Calculated results with some random noise added

Within approximate HSE06, the S_C-H_i pair in diamond is found to have a distance of the 0/-1 level below the conduction band of -0.5 eV. Within approximate HSE06, a nearest-neighbor pair of substitutional N on the O sublattice and Al at a Ge site in hexagonal GeO2 is found to have a CBM-referenced depth of ε(+1/0) of 3.36 eV. The nearest-neighbour configuration of the Si monovacancy and substitutional C on the Si site in β-Si3N4 was studied in approximate HSE06 (remark: C_Si–v_Si(+2) can rearrange into a lower defect; the host may rearrange around C_Si–v_Si(+2); C_Si–v_Si(+1) can rearrange into a lower defect; the host may rearrange around C_Si–v_Si(+1); C_Si–v_Si can rearrange into a lower defect), where its transition level below conduction band (+2/+1) equals 6.07 eV. The C-on-B substitution immediately neighbouring an extra H atom between lattice sites in bulk hexagonal BN was studied in approximate HSE06, where its CBM-referenced depth of ε(+2/0) equals 4.35 eV. The nearest-neighbour configuration of the Ti_Al substitutional defect and one Si atom in place of a host Al atom in α-Al2O3 was studied in approximate HSE06, where its transition level below conduction band (+2/+1) equals 4.94 eV. Within approximate HSE06, Si substituting for As in the first coordination shell of the Ga-on-As substitution in zinc-blende GaAs is found to have a CBM-referenced depth of ε(-1/-2) of 0.67 eV.